- hexagonal Sn$_{6}$Co$_{6}$Ti in P6/mmm, no. 191, (11-21)-oriented surface: an ML model of the study of adsorption in HSE06 (starting from r2SCAN's structures) HSE06-calculated hydrogen adsorption energy ΔE_H -0.83 eV